These calculated values have been blurred a little, so none is exact.

The approximate DFT-r2SCAN max. ETS over solute jumps for migration of the N_O–V_O pair in α-quartz GeO2 (1- charge state) (remark: At the highest saddle the closed shell isn't the lowest electronic state) is 3.37 eV.
The max. ETS over solute jumps that approximate DFT-r2SCAN assigns to migration of the Hf_In–V_In pair in bixbyite In2O3 (2- charge state) is about 2.7 eV.
As for migration of the Be_Al–V_Al pair in AlN (4- charge state) (remark: The guest and the vacancy have formal charges of one sign, so they may repel, and be kept together only by the definition), the max. ETS over solute jumps with approximate DFT-r2SCAN comes out at 1.73 eV.
[approximate DFT-HSE06] The max. ETS over solute jumps for migration of the S_As–V_As pair in GaAs (2+ charge state) (remark: The guest and the vacancy have formal charges of one sign, so they may repel, and be kept together only by the definition) is 1.50 eV.
For the max. ETS over solute jumps for migration of the Sn_Ru–V_Ru pair in Ru, the approximate DFT-r2SCAN value is about 0.81 eV.
Applied to migration of the Cu_Ti–V_Ti pair in TiN, approximate DFT-r2SCAN gives the max. ETS over solute jumps as about 0.6 eV.
Checked the approximate DFT-r2SCAN max. ETS over solute jumps for migration of the Cl_S–V_S pair in zinc-blende ZnS (3+ charge state) (remark: The guest and the vacancy have formal charges of one sign, so they may repel, and be kept together only by the definition) and got about 0.84 eV.
For migration of the O_F–V_F pair in orthorhombic YF3 (neutral charge state), approximate DFT-HSE06 gives the max. ETS over solute jumps as about 0.47 eV.
For Ga migration by the vacancy mechanism in La2O3 (P-3m1, hexagonal, on La's site, paired with a vacancy of La, charge -3), the max. ETS over solute jumps at the approximate DFT-HSE06 level of theory is about 0.70 eV.
Modelling migration of the N_C–V_C pair in 4H-SiC (2+ charge state, unpaired electrons: 1) with approximate DFT-HSE06, one finds that the max. ETS over solute jumps is 3.99 eV.
The table lists the approximate DFT-HSE06 max. ETS over solute jumps for migration of the Be_B–V_B pair in zinc-blende BN (4- charge state) (remark: The guest and the vacancy have formal charges of one sign, so they may repel, and be kept together only by the definition) as 2.76 eV.
Approximate DFT-r2SCAN | migration of the Na_Ca–V_Ca pair in fluorite-type CaF2 (3- charge state) (remark: The guest and the vacancy have formal charges of one sign, so they may repel, and be kept together only by the definition) | max. ETS over solute jumps | about 1.18 eV
The approximate DFT-r2SCAN data give the max. ETS over solute jumps for Ge migration by the vacancy mechanism in Co (P63/mmc, hcp, on Co's site, paired with a vacancy of Co) as about 0.72 eV.
